A fitted model's guesses for real and hypothetical materials (not calculations).

ML-r²SCAN run on Sr4Ag2HgCd3Nb6O24 (C2/c) finished: mean lattice thermal conductivity with one isotope of each element at 300 K by the Boltzmann equation in r2SCAN = 1.32 W/(m K)